{"compound": "Al9Mn9Rh4V2", "space_group": "No. 225", "method": "ML-r2SCAN", "absorption of a small sphere in water (700 to 1350 nm) [μm²/μm³]": 5.2}